Learned estimates of DFT results (not simulated directly).

HfZr<sub>2</sub>TiPo<sub>4</sub>Pb<sub>4</sub>O<sub>24</sub> in P-1, No. 2, temp. 300 K by ML-r²SCAN → percent of heat-carrying phonon scattering due to four-phonon processes 13
Si<sub>5</sub>As<sub>4</sub> in I4/m, No. 87, temp. 300 K by ML-r²SCAN → percent of heat-carrying phonon scattering due to four-phonon processes 5.2
Ca<sub>2</sub>Ce<sub>2</sub>HC<sub>5</sub>N<sub>11</sub> in Cc, No. 9, temp. 300 K by ML-r²SCAN → percent of heat-carrying phonon scattering due to four-phonon processes 18
K<sub>3</sub>CuSnSi<sub>3</sub> in P2<sub>1</sub>, No. 4, temp. 300 K by ML-r²SCAN → percent of heat-carrying phonon scattering due to four-phonon processes 13
NdCrS<sub>3</sub> in Pnma, No. 62, temp. 300 K by ML-r²SCAN → percent of heat-carrying phonon scattering due to four-phonon processes 4.6
BeSnPAs in Cc, at 300 K by ML-r2SCAN+rVV10 → percent of heat-carrying phonon scattering due to four-phonon processes 5.5
La<sub>2</sub>Mg<sub>2</sub>SbAsO<sub>2</sub> in P1, No. 1, temp. 300 K by ML-r²SCAN → percent of heat-carrying phonon scattering due to four-phonon processes 6
Mg2(SeO3)Mn2 in Pnma, at 300 K by ML-r²SCAN → percent of heat-carrying phonon scattering due to four-phonon processes 10
Tl<sub>2</sub>Sn<sub>3</sub>OF<sub>12</sub> in R-3m, No. 166, temp. 300 K by ML-r²SCAN → percent of heat-carrying phonon scattering due to four-phonon processes 25
YSF in P4/nmm, No. 129, temp. 300 K by ML-r²SCAN → percent of heat-carrying phonon scattering due to four-phonon processes 5.6
Y<sub>4</sub>OsCl<sub>4</sub> in C2/c, No. 15, temp. 300 K by ML-r2SCAN+rVV10 → percent of heat-carrying phonon scattering due to four-phonon processes 5.6
Mn<sub>3</sub>Ga<sub>2</sub>Ge<sub>3</sub>O<sub>12</sub> in Ia-3d, No. 230, temp. 300 K by ML-r2SCAN+U → percent of heat-carrying phonon scattering due to four-phonon processes 13